amorphous (Y2O3)0.352(WO3)0.408(HfO2)0.183(Ta2O5)0.056 by ML-r2SCAN+rVV10 (remark: a learned potential made the glass) => formation energy -3.25 eV/atom
amorphous In6Sb14Se80 (at.%) by ML-r2SCAN+rVV10 (remark: a learned potential made the glass) => formation energy -0.08 eV/atom
amorphous Mo72Al28 oxynitride with 42% N by ML-r2SCAN+rVV10 (remark: a learned potential made the glass) => formation energy -1.82 eV/atom
amorphous Ca36Ti34Nb8B22 (at.%) by ML-DFT (r2SCAN) (remark: a learned potential made the glass) => formation energy 0.04 eV/atom
amorphous Fe63W26Zr4B7 (at.%) by ML-DFT (r2SCAN) (remark: a learned potential made the glass) => formation energy 0.23 eV/atom
amorphous Ge52As4Te44 (at.%) by ML-r2SCAN+rVV10 (remark: a learned potential made the glass) => formation energy 0.09 eV/atom
amorphous Co53La26Y11Ti10 (at.%) by ML-DFT (r2SCAN) (remark: a learned potential made the glass) => formation energy 0.03 eV/atom
amorphous Ga25S75 (at.%) by ML-r2SCAN+rVV10 (remark: a learned potential made the glass) => formation energy -0.31 eV/atom
amorphous (Ta2O5)0.242(HfO2)0.422(BaO)0.335 by ML-r2SCAN+rVV10 (remark: a learned potential made the glass) => formation energy -3.39 eV/atom
amorphous (HfO2)0.509(P2O5)0.212(MgO)0.279 by ML-r2SCAN+rVV10 (remark: a learned potential made the glass) => formation energy -3.16 eV/atom
amorphous Si0.87Zr0.13O0.8N0.8 by ML-r2SCAN+rVV10 (remark: a learned potential made the glass) => formation energy -2.00 eV/atom
amorphous Hf54Si26Cu20 oxynitride with 17% N by ML-r2SCAN+rVV10 (remark: a learned potential made the glass) => formation energy -2.85 eV/atom
amorphous (TiO2)0.837(Y2O3)0.093(Li2O)0.07 by ML-r2SCAN+rVV10 (remark: a learned potential made the glass) => formation energy -3.37 eV/atom
amorphous Co93B4Al3 by ML-DFT (r2SCAN) (remark: a learned potential made the glass) => formation energy 0.08 eV/atom
amorphous (TeO2)0.75(Nb2O5)0.188(Al2O3)0.063 by ML-r2SCAN+rVV10 (remark: a learned potential made the glass) => formation energy -1.86 eV/atom
amorphous Zr67Ta16B17 (at.%) by ML-DFT (r2SCAN) (remark: a learned potential made the glass) => formation energy -0.02 eV/atom
amorphous In29Te30Se41 (at.%) by ML-r2SCAN+rVV10 (remark: a learned potential made the glass) => formation energy -0.35 eV/atom
amorphous (SiO2)0.75(SrO)0.12(MgO)0.07(GeO2)0.06 by ML-r2SCAN+rVV10 (remark: a learned potential made the glass) => formation energy -2.94 eV/atom
amorphous (TiO2)0.758(Sc2O3)0.149(P2O5)0.05(B2O3)0.043 by ML-r2SCAN+rVV10 (remark: a learned potential made the glass) => formation energy -3.29 eV/atom
amorphous Y80Ti19Ca1 oxide by ML-r2SCAN+rVV10 (remark: a learned potential made the glass) => formation energy -3.76 eV/atom
amorphous (ZnO)0.771(Ga2O3)0.117(SnO2)0.112 by ML-r2SCAN+rVV10 (remark: a learned potential made the glass) => formation energy -1.69 eV/atom
amorphous Si6Te5Se89 (at.%) by ML-r2SCAN+rVV10 (remark: a learned potential made the glass) => formation energy 0.02 eV/atom
amorphous La55Fe45 oxide by ML-r2SCAN+rVV10 (remark: a learned potential made the glass) => formation energy -3.10 eV/atom
amorphous (B2O3)0.48(Al2O3)0.21(P2O5)0.17(Li2O)0.14 by ML-r2SCAN+rVV10 (remark: a learned potential made the glass) => formation energy -2.65 eV/atom